Neural-network predictions:

1. film of TeO₂ (101) on Cu₂CdSiS₄ (110): ML-r²SCAN+rVV10 with HSE06 band edges valence offset (film less substrate) -1.94 eV
2. ordered In₀.₁₂₅Al₀.₈₇₅Sb (Pmn2₁, orthorhombic), Hᵢ defect: an ML model of the study of a defect (r²SCAN+rVV10, against HSE06's band edges) (remark: further charges may be stable) defect's formation energy in mid-gap, under the growth that favours it 1.47 eV